Calculated results with some random noise added

formula & symmetry & system & theory & remark & result \\
\hline
beta-Ga2O3 & C2/m & Ca_Ga-N_O complex & approximate HSE06 & - & energy gain upon Ca_Ga(-1) + N_O(+4) → Ca_Ga–N_O(+3) 1.75 eV \\
α-quartz SiO2 & P3221 & S_O-Sn_Si complex & approximate HSE06 & - & E_B (neutral) 0.28 eV \\
α-Al2O3 & - & nearest-neighbor pair of a vacant Al site and Ca replacing an Al atom & approximate HSE06 & Ca_Al–v_Al can rearrange into a lower defect; v_Al can rearrange into a lower defect & binding energy associated with Ca_Al(-1) + v_Al(-1) → Ca_Al–v_Al(-2) 0.76 eV \\
m-ZrO2 & - & Ta in place of one Zr atom next to substitutional Y on the Zr sublattice & approximate HSE06 & - & binding energy evaluated at the conduction band's bottom 0.27 eV \\